Machine-learning estimates, not calculations

| Crystal | Method | Remark | Separation work [J m⁻²] |
|---|---|---|---|
| Cu3Al(001) (Pmmn)/Pt2Ge3(100) (Pnma) interface | estimated r2SCAN+rVV10 | - | 2.4 |
| Pm-3m Pd3Sn(110) on P4132 Mo3Al2C(110) | estimated r2SCAN+rVV10 | - | 4.2 |
| ScS(100) (Fm-3m)/BN(111)B (F-43m) interface | estimated r2SCAN+rVV10 | this method failed a lab check: work of separation | 1.6 |
| P63/mmc Hf(10-11) on Fm-3m Rh2P(110) | estimated r2SCAN+rVV10 | - | 4.2 |
| P63/mmc Dy(10-10) on P63/mmc Mg(0001) | estimated r2SCAN+rVV10 | - | 1.5 |
| Pd(111) (Fm-3m)/Tc(10-11) (P63/mmc) interface | estimated r2SCAN+rVV10 | - | 5.3 |
| Fm-3m ThN(100) on P6/mmm BaAg5(11-21) | estimated r2SCAN+rVV10 | - | 1.5 |
| B13C2(01-12) (R-3m)/RhTe(10-10) (P63/mmc) interface | estimated r2SCAN+rVV10 | - | 2.2 |
| Pm-3m NdCd(110) on Pm-3m PrMg(100) | estimated r2SCAN+rVV10 | - | 1.9 |
| Ir2Si(001) (Pnma)/LiF(100) (Fm-3m) interface | estimated r2SCAN+rVV10 | this method failed a lab check: work of separation | 0.3 |
| Na2PtO2(011) (Immm)/MgV2O6(001) (C2/m) interface | estimated r2SCAN+rVV10 | - | 0.9 |
| Tm(0001) (P63/mmc)/TiC(100) (Fm-3m) interface | estimated r2SCAN+rVV10 | - | 3.1 |
| NdZn(100) (Pm-3m)/Al(110) (Fm-3m) interface | estimated r2SCAN+rVV10 | - | 2.5 |
| BiOI(001) (P4/nmm)/NaLuS2(0001) (R-3m) interface | estimated r2SCAN+rVV10 | - | 0.3 |
| Fd-3m MgCu2(111) on Fm-3m PbS(111) | estimated r2SCAN+rVV10 | this method failed a lab check: work of separation | 1.6 |
| PbS(111) (Fm-3m)/CaSe(100) (Fm-3m) interface | estimated r2SCAN+rVV10 | - | 0.3 |